According to ML-r²SCAN, the (100) facet of Fe1 Ir4 Zn5 Zr2 (space group I4/mmm, tetragonal) has an adsorption energy of O by r2SCAN of -1.54 eV.
At the ML-r²SCAN level, the (10-14) facet of Co2 Ga1 S6 Y1 (space group R-3, rhombohedral) shows an ionization potential of 5.60 eV.
At the ML-r²SCAN level, Co17 Pa1 Sr1 (space group P-3m1, trigonal) shows an energy of formation of 0.03 eV per atom.
According to ML-r²SCAN, Al3 Si4 Y2 (space group Cmce, orthorhombic) has an estimated band gap of 0.00 eV.